Machine-learning estimates for real and hypothetical materials:

We ran ML-r²SCAN+rVV10 with HSE06 band edges on P$\bar{6}$2m Pd$_2$Si (0001) deposited on P4/mmm TlAlF$_4$ (001) (remark: this method failed a lab check) and found that its n-SBH is 2.06 eV.